These calculated values have been blurred a little, so none is exact

{"compound": "α-Al2O3", "space_group": "R-3c", "system": "F on the O sublattice and Hf occupying one Al site on neighbouring sites", "method": "approximate HSE06", "binding energy (positive if they attract) (F_O(+1) + Hf_Al(+1) → F_O–Hf_Al(+2)) [eV]": -0.46}